{"compound": "SCrPa2O8", "space_group": "#2", "method": "ML-r²SCAN", "CBM effective mass [m₀]": 9}
{"compound": "β-AlIn0.5Ga0.5O3/β-Al0.5In0.5GaO3 interface, strained to β-Ga2O3 (010)", "method": "an ML model of a dielectric-dependent hybrid with spin–orbit coupling", "remark": "this method failed a lab check", "valence band offset (β-AlIn0.5Ga0.5O3 relative to β-Al0.5In0.5GaO3) [eV]": -0.3}
{"compound": "InSbSe", "space_group": "Fmm2", "system": "neutral Se vacancy, Se-rich", "method": "ML-r2SCAN+rVV10", "E_f [eV]": 2.3}
{"compound": "Ir3NiPt4 intermetallic", "space_group": "#123", "method": "ML-r²SCAN", "compression modulus [GPa]": 294}
{"compound": "Zr3Ga2Ge2Au3O11", "space_group": "I-4m2", "method": "ML-r²SCAN", "E_f [eV atom⁻¹]": -2.2}
{"compound": "Ni3B(010)/SnO2(100) contact, fit 4", "method": "ML-r2SCAN+rVV10 with HSE06 band edges", "remark": "this method failed a lab check", "n-SBH [eV]": -0.2}
{"compound": "Mo–Al metallic glass (77 at.% Mo and 23 at.% Al, mass density 2.525 g cm⁻³)", "method": "ML-r2SCAN+rVV10", "remark": "a learned potential made the glass", "formation energy [eV atom⁻¹]": 0.3}
{"compound": "Mg6RhAg5", "space_group": "Immm", "system": "(105) surface", "method": "ML-RPBE", "RPBE Ead(CH3) [eV]": 0.9}